Estimated by a model fitted to DFT

diplatinum silicide (101)/Nb3Al2C(110) interface
functional: estimated r2SCAN+rVV10
interfacial work of separation: 3.61 J/m²

ZrMo2(111)/iron monostannide (0001) interface
functional: estimated r2SCAN+rVV10
interfacial work of separation: 4.63 J/m²

zinc telluride (110)/YNiSb(110) interface
functional: estimated r2SCAN+rVV10
interfacial work of separation: 1.59 J/m²

molybdenum(111)/aluminum arsenide (110) interface
functional: estimated r2SCAN+rVV10
remark: this method failed a lab check: work of separation
interfacial work of separation: 2.88 J/m²

palladium monogermanide (011)/magnesium(0001) interface
functional: estimated r2SCAN+rVV10
interfacial work of separation: 1.73 J/m²

titanium nitride (001) on zinc blende-structured boron nitride (110)
functional: estimated r2SCAN+rVV10
remark: this method failed its lab check
interfacial work of separation: 1.06 J/m²

R-3m Pt2Te3(0001) on I-42d CuInSe2(110)
functional: estimated r2SCAN+rVV10
remark: this method failed a lab check: work of separation
interfacial work of separation: 0.29 J/m²

aluminum tetraoxycarbide (010)/zinc orthostannate (010) [spinel (110)] interface
functional: estimated r2SCAN+rVV10
interfacial work of separation: 2.02 J/m²

tantalum(110)/SrGa4O7(001) interface
functional: estimated r2SCAN+rVV10
remark: this method failed a lab check: work of separation
interfacial work of separation: 2.86 J/m²

Mo3Ga(100)/LiTa3O8(110) interface
functional: estimated r2SCAN+rVV10
remark: this method failed a lab check: work of separation
interfacial work of separation: 1.45 J/m²

bismuth(0001)/PtSn(10-11) interface
functional: estimated r2SCAN+rVV10
interfacial work of separation: 1.24 J/m²

C2/c Cu6Sn5(001) on Pm-3m HfRu(100)
functional: estimated r2SCAN+rVV10
interfacial work of separation: 3.84 J/m²

cubic zinc sulfide (110)/copper niobium sulfide (100) interface
functional: estimated r2SCAN+rVV10
interfacial work of separation: 0.58 J/m²

thallium(0001) on Ti-terminated titanium tin carbide (0001)
functional: estimated r2SCAN+rVV10
remark: this method has passed no lab check, and failed one on pairs that react
interfacial work of separation: 2.32 J/m²

gallium arsenide (111)A/indium phosphide (111)B interface
functional: estimated r2SCAN+rVV10
interfacial work of separation: 2.37 J/m²

tantalum nitride (10-10) [P-6m2]/PtCoO2(0001) interface
functional: estimated r2SCAN+rVV10
interfacial work of separation: 4.09 J/m²

copper(111)/Cu2CdSnTe4(001) interface
functional: estimated r2SCAN+rVV10
remark: this method failed a lab check: work of separation
interfacial work of separation: 1.35 J/m²

zinc fluoride (101)/lithium fluoride (100) interface
functional: estimated r2SCAN+rVV10
interfacial work of separation: 0.54 J/m²

CoPt(101)/nickel diantimonide (010) interface
functional: estimated r2SCAN+rVV10
interfacial work of separation: 2.01 J/m²

rhodium monotelluride (10-10)/thallium bromide (100) interface
functional: estimated r2SCAN+rVV10
remark: this method failed a lab check: work of separation
interfacial work of separation: 0.27 J/m²

Ba3SnO(111)/titanium ditelluride (0001) interface
functional: estimated r2SCAN+rVV10
interfacial work of separation: 1.34 J/m²

TiRu(111)/thallium indium ditelluride (100) interface
functional: estimated r2SCAN+rVV10
remark: this method failed a lab check: work of separation
interfacial work of separation: 2.36 J/m²

C2/m TiO(001) on Fm-3m Pt(100)
functional: estimated r2SCAN+rVV10
interfacial work of separation: 4.29 J/m²

IrGe4(0001)/palladium silicide (0001) interface
functional: estimated r2SCAN+rVV10
interfacial work of separation: 3.01 J/m²

P63/mmc C(0001) on Pm-3m Sr3SnO(100)
functional: estimated r2SCAN+rVV10
interfacial work of separation: 0.94 J/m²

tantalum diboride (10-11)/vanadium diboride (10-12) interface
functional: estimated r2SCAN+rVV10
interfacial work of separation: 3.49 J/m²

lanthanum oxytelluride (101)/beryllium selenide (110) interface
functional: estimated r2SCAN+rVV10
interfacial work of separation: 0.42 J/m²

nickel disilicide (110)/dirhodium phosphide (100) interface
functional: estimated r2SCAN+rVV10
interfacial work of separation: 4.45 J/m²

tin(100)/titanium digermanide (111) interface
functional: estimated r2SCAN+rVV10
interfacial work of separation: 1.11 J/m²

PdCu3(110)/titanium diboride (0001) interface
functional: estimated r2SCAN+rVV10
interfacial work of separation: 4.81 J/m²

ditantalum silicide (211)/niobium carbide (100) interface
functional: estimated r2SCAN+rVV10
interfacial work of separation: 3.07 J/m²

PaIr3(110)/SrTl(110) interface
functional: estimated r2SCAN+rVV10
interfacial work of separation: 3.43 J/m²